These notes report only estimates from a machine-learned model of what the named methods would give, not calculations or measurements. Some random noise has been added.

According to estimated DFT (r2SCAN), the bulk-to-interface segregation energy for the Zr₀.₉Al₀.₁O₁.₉₅/Si(100) heterointerface hosting the Al interstitial (remark: an idealized interface; a learned potential made the glass) equals -1.6 eV.
Estimated DFT (r2SCAN) puts the relaxed separation work for the Cd(0001)-on-baddeleyite-type ZrO₂(111) interface carrying Al at an areal density of 6.1 nm^-2 (remark: not checked against measurements) at about 0.81 J/m^2.
The incremental binding energy (separate cluster and interstitial minus the combined complex, all neutral) for Mo at an interstitial site attached to a monovacancy with four S substituted in its first shell in diamond cubic Si (Fd3̄m), according to estimated hybrid DFT (HSE06), is 0.7 eV.
The estimated DFT (r2SCAN) data give the segregation energy (minimum dopant energy over interface sites minus its energy within the semiconductor) for the Nb interstitial placed at the NiGe (MnP type)-on-Si(100) interface (remark: an idealized interface) as -1.65 eV.
